Surrogate-model predictions for known or invented materials.

Calculations on the Sr-Pd-Cu-Sn compound SrPdCuSn$_{2}$ (C2/m, monoclinic) with ML-r2SCAN yield a bulk modulus B$_{0}$ of 67 GPa.

With ML-r²SCAN+rVV10, we obtain for the (111) surface plane of LiHg$_{6}$Os$_{7}$O$_{24}$ (lithium mercury osmium oxide) (P2/c, monoclinic) a specific surface energy of 1.16 J/m².

Calculations on CdGa4O7 (C2/c) with ML-r2SCAN yield an average LTC at 300 K excluding isotope scattering, from r2SCAN Boltzmann transport calculations of 5.3 W/mK.

With ML-r²SCAN+U, we obtain for SrZnO$_{3}$ (strontium zinc oxide) (P2/m, monoclinic) an estimated energy band gap of 2.22 eV.

Calculations on YScC (yttrium scandium carbide) (I4/mmm, tetragonal) with ML-r²SCAN+rVV10 yield a ħω_p of 2.33 eV.

Calculations on a Ge$_{0.3125}$Si$_{0.6875}$/Si$_{0.65625}$Ge$_{0.28125}$Sn$_{0.0625}$ heterostructure on Si$_{0.25}$Ge$_{0.75}$(001) with ML-HSE06 with spin–orbit coupling (remark: this method failed a lab check) yield a valence band offset E$_{v}$(Si$_{0.6875}$Ge$_{0.3125}$) − E$_{v}$(Si$_{0.65625}$Ge$_{0.28125}$Sn$_{0.0625}$) of -0.03 eV.

With ML-r²SCAN with HSE06 band edges, we obtain for Gd on Ca's site in Ca2NF (Fd-3m) (remark: further charges may be stable; 4f levels left out) an acceptor ionization energy (0/−) of 2.22 eV.

Calculations on Vac$_{O}$ migration in Al$_{4}$O$_{5}$ (aluminum oxide) (R$\bar{3}$m, rhombohedral) (path: the easiest) with ML-r²SCAN+U on a learned potential's paths yield a diffusion energy barrier of 1.75 eV.

With ML-r2SCAN, we obtain for O8Rh (I4/mmm) a ħω_p of 1.57 eV.

Calculations on the Pt-Cu-Zn compound Pt$_{5}$Cu$_{4}$Zn (P4/mmm, tetragonal) with ML-r2SCAN yield a bulk modulus B$_{0}$ of 212 GPa.

With ML-r2SCAN, we obtain for the (001) surface plane of YZrS$_{2}$ (yttrium zirconium sulfide) (P4/mmm, tetragonal) a specific surface energy of 0.61 J/m².

Calculations on FrTi$_{2}$AlO$_{6}$ (francium titanium aluminum oxide) (P1, triclinic) with ML-r2SCAN yield an average electron effective mass of 6.6 m_e.

With ML-r²SCAN+rVV10, we obtain for CaMgUO5 (P21/c) a bulk modulus B$_{0}$ of 101 GPa.

Calculations on monolayer phosphorene/Sb(0001) with ML-r²SCAN+rVV10 yield an unrelaxed work of adhesion of 0.31 J/m².

Calculations on YCo6Sn6 (P6/mmm) with ML-r2SCAN yield a heat of formation of -0.02 eV/atom.

With ML-r²SCAN with HSE06's shift, we obtain for amorphous Si56Zr22Co22 oxide (remark: a learned potential made the glass; this method failed a lab check) an estimated optical band gap (Tauc) of 4.92 eV.